Estimates, from a fitted model

# ML-estimated bandgap [electron volts]
Na5SmW4O16, 4.12
tetragonal GdAgSO (space group P4/nmm), 2.50
LaY(FeO3)2 (space group Pnma), 2.04
Gd1.8Bi0.2S3, 2.03
Ca3.35Dy0.33Pr0.33Bi3, 0.36
Gd2InCrO6, 3.12
Sr5.3Ba0.7Se5S, 3.52
K2La2Ge3O10, 4.70
Fe4N12OP6, 2.70
AgSbSe2O7, 3.39
YSi3N5, 4.64
SrGa2Se4, 2.93
PtOS, 1.20
NaEuF4, 5.10
CF3, 8.60
CuIn0.5Al0.5Se2, 1.65
Cd0.99Zn0.01O, 2.44
Ag8SiO6 (space group Pna21), 1.62
Ca1.9Ba0.1MgBi2, 0.27
Li2NiSnS4, 1.46
K3LiP2O6.72S0.28, 6.16
monoclinic GePt2Se6 (space group C2/m), 1.04
Fe1.03Se0.12S0.88, 0.59
Ag4ZnSe3, 0.90
K4Hf3S14, 2.61
Cu1.92O0.78N0.051P0.249, 1.92
Cs2GeSe3, 2.35
Re3S4F, 1.67
Ag2Ga2SiS6, 3.07
triclinic Na0.8K1.2Ni3Se4O12 (space group P-1), 3.78
Y1.95Eu0.05O2S, 4.71
HgPt2S3, 1.20